PdP [P63/mmc] by ML-DFT-r2SCAN → phonon-limited resistivity at 300 K 22 μΩ cm
ThMnGeO6 [P312], (0001)-oriented surface by ML-DFT-r2SCAN → surface energy 1.4 J/m2
a-Si16.2Al16.5Y4O63.2 by an ML model of a learned potential → density 2.8 g/cm³
ZnY gate on a-Al2O3 by ML-DFT-r2SCAN (remark: a learned potential made the glass; this method failed a lab check) → effective work function 3.4 eV
Fe9In6Al6Sc10 [Fdd2] by ML-DFT-PBEsol → bulk modulus 100 GPa
trigonal Si3N4(10-10) with a cubic RuAl(100) overlayer by ML-r²SCAN+rVV10 (remark: this method failed a lab check) → work of separation 3.7 J/m²
silver orthoborate (Ag3BO3) [R-3c], Be on the B site (BeB) by ML-r²SCAN with HSE06 band edges (remark: further charges may be stable) → transition level above valence band (0/-1) 0.8 eV
a-InGaS (atomic ratio In:Ga:S = 10:5:85) by ML-r²SCAN with HSE06's shift (remark: a learned potential made the glass; this method failed a lab check) → estimated Tauc gap 2.0 eV
Th4CeSc2O13 [P1] by ML-DFT-r2SCAN → estimated band gap 2.3 eV
1L-BiOI on an Ir(110) electrode by ML-r²SCAN+rVV10 with HSE06 band edges (remark: this method failed a lab check) → electron barrier -0.4 eV
interface between Pt(001) and Ti-terminated Ti2GaC(0001) by ML-r²SCAN+rVV10 (remark: this method failed a lab check) → work of separation 6.4 J/m²
NaTaO3/La0.5Y0.5ScO3 on KTaO3(001) by an ML model of a dielectric-dependent hybrid+SOC (remark: this method failed a lab check) → hole barrier from the first layer into the second -0.1 eV
AlP/Al0.6875Ga0.3125As on GaAs(110) by ML-HSE06+SOC (remark: this method failed a lab check) → electron barrier from the first layer into the second 0.5 eV
Al8Ir4Ac [I4/mmm], (100)-oriented surface by ML-DFT-r2SCAN → surface energy 1.5 J/m2
SrLi2Br4 [P4122], (110)-oriented surface by ML-r²SCAN+rVV10 → ionization energy 7.1 eV
1L-WS2 channel with an a-Hf2Y2O7 dielectric by ML-r²SCAN with hybrid band edges (remark: a learned potential made the glass; this method failed a lab check) → electron barrier 2.7 eV
BiAl2Sb [P-4m2] by ML-r²SCAN+rVV10 → shear modulus 29 GPa
cubic SrO(100)/marcasite-type OsSb2(101) heterostructure, coincidence cell 2 by ML-r²SCAN+rVV10 with HSE06 band edges → valence offset (film less substrate) -2.3 eV
a-GaSbTe (atomic ratio Ga:Sb:Te = 22:51:27) by ML-DFT-r2SCAN (remark: a learned potential made the glass) → static dielectric constant 32
La2Ge [P-62m], (21-31) surface by ML-RPBE → adsorption energy of H by RPBE -0.9 eV
HfCs2Se3 [P21/m], Pb on the Cs site (PbCs) by ML-r²SCAN+rVV10 with HSE06 band edges (remark: further charges may be stable) → transition level above valence band (+1/0) 1.5 eV
AgScSrS3 [Pnma] by ML-DD-r²SCANH with spin-orbit coupling → estimated band gap 2.3 eV
InZnAsS [Pmn21] by ML-DD-RSH-CAM with spin-orbit coupling → estimated band gap 1.4 eV
a-P–Al–Ba–O–N (27.7 at.% P, 1.9 at.% Al, 1.9 at.% Ba, 57.6 at.% O and 11 at.% N) by ML-DFT-r2SCAN (remark: a learned potential made the glass) → static dielectric constant 5.5